Approximate values: calculated results with some random noise added.

For Zn in place of Al or Ga at the interface of AlAs on GaAs(001) (1.56×10¹⁴ per cm²), we find the approximate DFT-HSE06 E(Ga site, 2nd GaAs atomic layer) − E(main interface site) to be 0.02 eV.
Approximate DFT-HSE06 | Fe substituting for Al or In at the In0.5Al0.5As/InP(001) interface (2D concentration of 1.43×10¹⁴ atoms per cm²) | energy of the In-site substitutional defect in the first atomic layer on the InP side, relative to the primary interface site | 0.02 eV
In approximate DFT-HSE06, the energy on the substitutional site in the interior of Si relative to the main interface site associated with Pb_Ge or Pb_Si at the Si0.5Ge0.5/Si(111) interface (2D concentration of 1.95×10¹⁴ atoms per cm²) (remark: the alloy is an ordered stand-in) is 0.08 eV.
Within approximate DFT-HSE06, the energy difference ΔE (Ga site in the bulk-like region of Al0.5Ga0.5As minus main interfacial site) for Zn substituting for Al or Ga at the Al0.5Ga0.5As/GaAs(001) interface (2D concentration of 1.56×10¹⁴ atoms per cm²) comes to about 0.1 eV.
